{"compound": "Fm-3m LiBr(100) deposited on P-3m1 HfSe2(0001)", "method": "ML-r2SCAN+rVV10 with HSE06 band edges", "VBM of LiBr relative to HfSe2 [eV]": -1.20}
{"compound": "Fm-3m BaO(100) deposited on Pm-3m BaSnO3(100)", "method": "ML-r2SCAN+rVV10 with HSE06 band edges", "VBM of BaO relative to BaSnO3 [eV]": 0.71}